Rough figures, taken from calculations and perturbed at random

β-gallium(III) oxide, magnesium–vacancy complex (Mg_Ga–Va_O) by approximate HSE06 → (+/-) CTL below the CBM 0.32 eV
bixbyite In2O3 in Ia-3, Hf on In's site next to Mo on In's site by approximate HSE06 → (3+/2+) CTL below the CBM 0.39 eV